Calculated results with some random noise added

Formula & System & Functional & Remark & Transition level above valence band (+1/0) [eV] \\
\hline
m-HfO2 & one O atom in an interstitial position adjacent to O at an interstitial site & approximate HSE06 & O_i–O_i(0) is lower with its parts further apart & 1.1 \\